Estimates, from a fitted model

# ML-estimated second-order elastic constant C33 [GPa]; ML-estimated coefficient of thermal conductivity [W m⁻¹ K⁻¹]; ML-estimated formation energy [eV/atom]
CrHfO12P3Sr: 137 2.6 -2.91
Ca2CoGe2O7: 152 2.4 -2.40
ClFMg: 67 5.9 -3.04
N6Sc: 61 5.4 0.05
Cd3MgSe8W2: 68 1.0 -0.62
FINi: 31.7 3.6 -1.21
Ga0.2277In0.13Al0.64B0.0023N: 344 12 -1.20
rhombohedral CaS13Te6 [R-3]: 45.3 1.1 -0.19
Cl2O3: 33.1 2.4 0.01
Br5CoRb3: 23.3 0.75 -1.62
B2CCo2Y: 284 25 -0.49
O7Si2Sr3: 146 2.4 -3.40
Cu1.8I0.2SiO4: 163 3.6 -1.76
AsO4V: 113 3.3 -1.93
AgClI: 36.2 0.36 -0.42
Cs2O8S2Sr: 61 1.0 -2.29
Cs6BaY2F14: 50.0 0.8 -3.62
HoCo2O2C: 274 4.2 -1.55
CaFI: 20.7 2.3 -3.03
tetragonal I4LuP [I41/amd]: 25.2 1.0 -0.92
AsInO4: 157 11 -1.69
Bi1.71Sb0.29Se3: 50 0.63 -0.28
B2Ba2CdF12: 78 1.2 -3.40
B2BeC4N4: 157 22 -0.32